At the ML-r2SCAN+rVV10 with HSE06 band edges level, hexagonal NbGe₂(0001) on a MgSc₂(010) [Fddd] substrate (remark: this method failed a lab check) shows an electron Schottky barrier of 0.70 eV. At the ML-r2SCAN+rVV10 with HSE06 band edges level, I4/mcm Ta2Si(101) on Pca21 Bi2MoO6(110) (remark: this method failed a lab check) shows an electron Schottky barrier of 0.19 eV.